Compound; Space group; Method; Remark; Result
amorphous Co80B13C7; -; ML-r2SCAN meta-GGA; "a learned potential made the glass; the modulus is about 15% above a fully relaxed glass's"; Young's modulus 171 GPa
Cu(111) on Ta-ended Ta2AlC(0001) (211 MAX structure); -; ML-r²SCAN+rVV10; this method failed a lab check; ideal work of separation 4.43 J m-2
tantalum molybdenum boride Ta₃Mo₂B₆; Cmmm; ML-r2SCAN meta-GGA; -; G 214 GPa
rubidium mercury sulfide Rb₄HgS₃; P4₃22; ML-r²SCANh; -; static relative permittivity 7.0